Machine-learning estimates, not calculations

{"formula": "Ti3AlC2(0001) grown on CaZrO3(100)", "xc": "estimated r²SCAN+rVV10", "remark": "this method failed a lab check: work of separation", "W_sep [J m-2]": 2.46}
{"formula": "CuS2(110) grown on WN(10-10)", "xc": "estimated r²SCAN+rVV10", "W_sep [J m-2]": 0.65}